ML estimates (not calculations):

Crystal & Space group & Functional & Worst-axis resistivity scaling figure of merit ρ$_0$ × λ [×10⁻¹⁶ Ω m²] \\
\hline
V$_2$RuRhAs$_2$ & P$\bar{4}$m2, #115 & ML-r2SCAN & 42.6 \\
BaCaLa$_2$S$_4$ & I4/mmm, #139 & ML-r²SCAN+rVV10 & 26.0 \\
PuPt & Cmcm, #63 & ML-r2SCAN & 21.0 \\
YMg2Ga4Ni3Os2 & Pmc21 & ML-r2SCAN & 38.4 \\
Ba$_2$SiPt$_3$Ga$_4$ & P$\bar{4}$m2, #115 & ML-r2SCAN & 53 \\
Sb$_4$PtSnO & Cmcm, #63 & ML-r2SCAN & 64 \\
Ba$_6$Si$_2$GeN$_3$ & P$\bar{3}$m1, #164 & ML-r2SCAN & 297 \\
Sr2NiCu & Amm2 & ML-r2SCAN & 34.1 \\
CaCoAuP & P4/nmm & ML-r2SCAN & 42.2 \\
VCr$_2$Ni$_9$ & Cmmm, #65 & ML-r2SCAN & 22.0 \\
BaAs$_4$Ru$_4$Rh$_2$ & P$\bar{4}$2m, #111 & ML-r2SCAN & 60 \\
Y$_2$CuAu$_3$Ge$_4$ & P$\bar{4}$m2, #115 & ML-r2SCAN & 30.1 \\